Estimates from a network trained on simulations for possibly hypothetical materials (not simulated directly)

ML-r2SCAN meta-GGA gives orthorhombic BaIn2Fe2 (Fddd) a luminous transmittance of a 10 nm thick film of 31 %. ML-r²SCAN+rVV10 predicts that Ba12BiP14 (I-43d) has a σ_abs/V for a small spherical nanoparticle in water at λ = 400–700 nm of 7.4 μm²/μm³.